## Mo(110) coating on La2SiO5(−101) (X1 oxyorthosilicate type)
ML-r2SCAN+rVV10 results
remark: this method failed a lab check
interfacial cleavage energy: 1.38 J/m2

## Hf(0001) coating on Li2CO3(001) (zabuyelite type)
ML-r2SCAN+rVV10 results
remark: this method failed a lab check
interfacial cleavage energy: 0.83 J/m2

## Bi(0001) coating on N-ended Ta2N(0001) (ε-Fe2N type)
ML-r2SCAN+rVV10 results
remark: this method failed a lab check
interfacial cleavage energy: 0.50 J/m2

## Pb(111) coating on Sr-ended SrHfO3(010) (orthorhombic perovskite type)
ML-r2SCAN+rVV10 results
remark: this method failed a lab check
interfacial cleavage energy: 0.54 J/m2

## Rh(111) coating on Co-ended CoSi(111) (FeSi type)
ML-r2SCAN+rVV10 results
remark: this method failed a lab check
interfacial cleavage energy: 4.32 J/m2

## Ta(110) coating on RuO2(100) (rutile type)
ML-r2SCAN+rVV10 results
remark: this method failed a lab check
interfacial cleavage energy: 5.53 J/m2

## Li(110) coating on MgTiO3(0001) (ilmenite type)
ML-r2SCAN+rVV10 results
remark: this method failed a lab check
interfacial cleavage energy: 1.70 J/m2

## Sr(111) coating on Al-ended LiAlO2(101) (γ-LiAlO2 type)
ML-r2SCAN+rVV10 results
remark: this method failed a lab check
interfacial cleavage energy: 1.72 J/m2

## V(110) coating on ScPO4(100) (zircon type)
ML-r2SCAN+rVV10 results
remark: this method failed a lab check
interfacial cleavage energy: 1.43 J/m2

## Ta(110) on KTaO3(110) (cubic perovskite structure)
ML-r2SCAN+rVV10 results
remark: this method failed a lab check
interfacial cleavage energy: 2.04 J/m2

## Fe(110) coating on C-ended W2C(110) (ζ-Fe2N type)
ML-r2SCAN+rVV10 results
remark: this method failed a lab check
interfacial cleavage energy: 3.91 J/m2

## Os(0001) on OsB2(110) (ruthenium diboride structure)
ML-r2SCAN+rVV10 results
remark: this method failed a lab check
interfacial cleavage energy: 4.71 J/m2

## Pt3Sn(111) on NiSi(011) (MnP structure)
ML-r2SCAN+rVV10 results
remark: this method failed a lab check
interfacial cleavage energy: 3.17 J/m2

## Pb(001) coating on V2O5(001) (shcherbinaite type)
ML-r2SCAN+rVV10 results
remark: this method failed a lab check
interfacial cleavage energy: 0.72 J/m2

## Sc(0001) coating on Hf-ended HfB2(0001) (aluminium diboride type)
ML-r2SCAN+rVV10 results
remark: this method failed a lab check
interfacial cleavage energy: 3.55 J/m2

## Cu3Au(111) on C(111) (diamond structure)
ML-r2SCAN+rVV10 results
remark: this method failed a lab check
interfacial cleavage energy: 1.20 J/m2